Predictions of a model fitted to DFT (not simulated directly):

Q: What does ML-r2SCAN meta-GGA give for the La₄N₃V(011̄5) surface in R3̄m, No. 166?
A: The surface energy is 0.82 J/m^2.

Q: What does ML-r2SCAN meta-GGA give for the (10-10) surface of LuAcO3 in P63cm?
A: The surface energy is 0.95 J/m^2.

Task: estimate the ML-r²SCAN+rVV10 result for the (10-14) surface of Pt2BN7F24 in R3m.
Answer: surface energy 0.16 J/m^2

Task: estimate the ML-r²SCAN+rVV10 result for the Rb₃Sr₃Al₃FeBi₇(001) surface in P2₁/m, No. 11.
Answer: surface energy 0.33 J/m^2

Q: What does ML-DFT (PBEsol) give for the CrIr₂Ag(101̄1) surface in P6₃/mmc, No. 194?
A: The surface energy is 2.24 J/m^2.

Task: estimate the ML-r²SCAN+rVV10 result for the Li₆Cd₅SnP₄(311) surface in F4̄3c, No. 219.
Answer: surface energy 0.74 J/m^2

Task: estimate the ML-r²SCAN+rVV10 result for the SiNpP₈F₂₄(101̄0) surface in R3m, No. 160.
Answer: surface energy 0.09 J/m^2

Task: estimate the ML-r2SCAN meta-GGA result for the VNiGa(101̄0) surface in P6₃/mmc, No. 194.
Answer: surface energy 2.14 J/m^2

Task: estimate the ML-r2SCAN meta-GGA result for the (100) surface of CaC2 in C2/m.
Answer: surface energy 0.51 J/m^2

Q: What does ML-r2SCAN meta-GGA give for the Mn₂Ni₈Ge₄AlAs(011̄1) surface in R3̄m, No. 166?
A: The surface energy is 1.15 J/m^2.

Q: What does ML-r2SCAN meta-GGA give for the Sr₅Ru₃H₁₆(112̄0) surface in R3m, No. 160?
A: The surface energy is 0.68 J/m^2.

Q: What does ML-r2SCAN meta-GGA give for the MnS(211) surface in Fm3̄m, No. 225?
A: The surface energy is 0.68 J/m^2.

Task: estimate the ML-r2SCAN meta-GGA result for the Sr₃CaCu₆Pd₂Au₄(101) surface in P4/mmm, No. 123.
Answer: surface energy 0.88 J/m^2

Q: What does ML-r²SCAN+rVV10 give for the (40-1) surface of RhAu2Sn4 in C2/m?
A: The surface energy is 1.00 J/m^2.

Q: What does ML-r²SCAN+rVV10 give for the Mg₂GeSiP₄(011) surface in P1, No. 1?
A: The surface energy is 0.96 J/m^2.

Q: What does ML-r2SCAN meta-GGA give for the Hf₂Co₃Ru(0001) surface in R3̄m, No. 166?
A: The surface energy is 2.57 J/m^2.